| Formula | Space group | Method | ε2^inter(5 eV) |
|---|---|---|---|
| Sc4Ta5ZnInRu9 | P3m1, trigonal | ML-DFT (r2SCAN) | 14.6 |
| Ba5Rh4Cu | P4/mmm, tetragonal | ML-DFT (r2SCAN) | 4.26 |
| Ta4Al3B3Pt6 | C2/c, monoclinic | ML-DFT (r2SCAN) | 10.6 |
| Ba2CuO4 | I4/mmm, tetragonal | ML-DFT (r2SCAN) | 0.92 |
| Li3NdUSn3 | P-6m2, hexagonal | ML-DFT (r2SCAN) | 8.7 |
| Po2AgAu3Ga4 | P-4m2, tetragonal | ML-DFT (r2SCAN) | 5.28 |
| K2Y2Se2Te | I4/mmm, tetragonal | ML-r2SCAN+rVV10 | 4.13 |
| SrNiSb | P6_3/mmc, hexagonal | ML-DFT (r2SCAN) | 6.26 |
| ordered Hf0.125Zr0.875 | P-6m2, hexagonal | ML-DFT (r2SCAN) | 7.40 |
| Sr2Ir2Al | C2/c, monoclinic | ML-DFT (r2SCAN) | 5.22 |
| Sr3Sc2ZrO9 | P-3m1, trigonal | ML-r2SCAN+U | 1.05 |
| BaCa2Pt6 | P6/mmm, hexagonal | ML-DFT (r2SCAN) | 5.94 |